Predictions of a model fitted to DFT for materials that may not exist (not first-principles results)

Task: estimate the ML-r2SCAN+rVV10 with HSE06 band edges result for a film of cubic BaSnO₃ (110) on rhombohedral Al₂O₃ (0001).
Answer: VBO (BaSnO₃ − Al₂O₃) 0.1 eV

Q: What does ML-r2SCAN give for MoNiNa4 (space group P2/m)?
A: The enthalpy of formation is 0.2 eV per atom.

Q: What does ML-r2SCAN give for monoclinic W₃MoBa₄O₁₆ (space group P2₁)?
A: The estimated E_gap is 4.0 eV.

Q: What does ML-r2SCAN give for rhombohedral Pt₂PdSrO₆ (space group R3m)?
A: The low-frequency dielectric constant is 13.

Task: estimate the ML-r2SCAN+rVV10 result for P63/mmc Ti(0001) on Cmcm CaAg(010) (remark: this method failed a lab check).
Answer: ideal work of separation (W_sep) 2.1 J/m²

Task: estimate the ML-r2SCAN+rVV10 with HSE06 band edges result for monolayer WSe₂ in contact with Ni (110) (remark: this method failed a lab check).
Answer: Schottky barrier to the conduction band 0.8 eV

Task: estimate the ML-HSE06 + SOC result for the interface of In₀.₅₆₂₅Ga₀.₄₃₇₅As with Al₀.₅₆₂₅Ga₀.₄₃₇₅As₀.₁₈₇₅Sb₀.₈₁₂₅ on a (001) In₀.₁₂₅Ga₀.₈₇₅Sb substrate (remark: this method failed a lab check).
Answer: CBO (Al₀.₅₆₂₅Ga₀.₄₃₇₅As₀.₁₈₇₅Sb₀.₈₁₂₅ − In₀.₅₆₂₅Ga₀.₄₃₇₅As) 1.2 eV

Q: What does ML-HSE06 + SOC give for Mg0.25Zn0.75O/In0.1875Ga0.8125N on GaN(10−10) (remark: this method failed a lab check)?
A: The CBO (In₀.₁₈₇₅Ga₀.₈₁₂₅N − Mg₀.₂₅Zn₀.₇₅O) is -0.4 eV.

Q: What does ML-r2SCAN give for hexagonal Al₁₂SrO₁₉ (space group P6₃mc)?
A: The high-frequency dielectric constant is 3.1.

Q: What does ML-r2SCAN+rVV10 give for trigonal SiB₅CP₅ (space group P3m1)?
A: The estimated E_gap is 0.9 eV.

Q: What does ML-HSE06 give for tetragonal ZnPt₂Zr₂ (space group I4₁/amd)?
A: The estimated E_gap is 0.0 eV.

Q: What does ML-r2SCAN+U give for monoclinic Mn₃Tl₂Cl₈ (space group C2/m)?
A: The mh is 4 m0.